Neural-network predictions for real and hypothetical materials (not first-principles results):

ML-DFT (r2SCAN) gives Sr$_2$LaNpO$_6$ (Fm$\bar{3}$m) a hole mass of 5 m_e.

ML-DFT (r2SCAN) gives the (1 1 1) surface plane of LiIn (Pm$\bar{3}$m) a work function of 3.6 eV.

ML-DFT (r2SCAN) gives RbAl$_{11}$O$_{16}$(OH)$_2$ (R$\bar{3}$m) a bulk modulus of 100 GPa.

ML-r2SCAN, quasi-harmonic to first order predicts that Mn$_{10}$Sn$_3$Sb$_3$ (P$\bar{6}$2m) has a mean linear thermal expansion at 300 K by r2SCAN of 19 10⁻⁶/K.